Estimates, from a fitted model

Columns: ML-estimated band gap [eV]; ML-estimated formation enthalpy per atom [eV per atom]; ML-estimated bulk modulus [GPa]
Nb2ZnSb2O9 = 3.16 -2.22 90
In2Ge2Se7 = 1.94 -0.48 29
Cu6P3.75Ta0.25Pb3N16 = 1.71 0.12 120
Si7As0.1H7O6N2.9 = 5.90 -1.54 22
KSnGe3Se8 = 1.96 -0.52 22
Cs2Ag2SnAs2 = 0.81 -0.37 25
K2TiS3 = 1.85 -1.54 27
Fe2NiC2Br3N3 = 2.60 -0.18 24
GaAs0.96P0.04 = 1.45 -0.42 74
ZnAlSbTe = 1.95 -0.43 54
CsPH3O4Cl = 6.88 -1.77 19
TlTbO2S6 = 2.37 -1.00 24
AgLaGe0.99Si0.01S4 = 2.86 -1.17 47
K2Tm2MoBr4O17 = 3.21 -1.18 35
NaV0.2Cr0.8S2 [R-3m] = 1.16 -1.16 64
Cd3.3O0.7As2Br3 = 2.03 -0.73 32
K2Pr2Ti3O10 = 3.35 -3.29 120
FeTeO4 = 2.28 -1.39 110
TaZnCl2Br5 = 2.75 -1.17 12
orthorhombic Ta0.2Sb0.8AgTe3 [Pnma] = 0.20 -0.17 37
Rb4Cu9(BiS3)4 = 1.23 -0.57 36
SmMnSe2Cl0.98Br0.02O6 = 3.80 -1.90 53
PrTiGa3S8 = 1.72 -1.32 48
Cs3As9(SiO8)4 = 5.15 -1.95 55
CsTm2Ag3Te5 = 1.28 -0.96 33
VBi(SO4)2 = 2.27 -1.65 43
NiAsS3 = 1.28 -0.33 34
Al0.7Sb0.24Ga0.3N0.76 = 1.60 -0.90 140
Rb2Ag3Bi3S7 = 1.23 -0.51 37
SrZr0.12Ti0.88O3 = 3.24 -3.48 170
Zn0.94Fe0.06S = 3.31 -1.01 76
In0.89Ga0.11N [F-43m] = 1.10 -0.14 140